Estimates, from a fitted model

For each compound: ML-estimated bandgap [electron volts]; ML-estimated bulk modulus [GPa]; ML-estimated enthalpy of formation [eV/atom]; ML-estimated mean atomic volume [Å³ per atom]
Gd2Se2O7 = 5.1 93 -2.4 14.1
NaInBr4O12 = 4.8 24.1 -0.40 15.5
Ba3Er2(PO4)4 = 6.9 78 -3.3 13.9
Tl0.01Pb0.99Se0.99S0.01 = 0.23 52 -0.50 29
Na9Co2ReO11 = 1.3 68 -1.7 11.8
SrFeGe2O6 = 2.6 103 -2.2 12.8
ScCl3O9 = 6.6 23.0 -0.69 14.6
BaCu2Ge0.2Sn0.8Se4 = 1.6 44.1 -0.8 26
O5P2W = 2.3 35.0 -2.0 14.2
Se5P3 = 2.4 17.0 -0.15 26
Bi2Ba3Te2S4 = 0.9 39.8 -1.4 32
Mg0.28V6.63Fe0.03Se4O16 = 1.4 59 -2.0 13.5
Gd1.7Nd0.3WO6 = 4.1 143 -3.2 13.4
CsBr0.6Cl0.4 = 7.2 16.7 -2.2 38
Ga0.05Al1.95SiO5 = 8.9 171 -3.4 10.1
Ba2.94Nd0.06GaS4Cl = 3.7 42.4 -2.2 27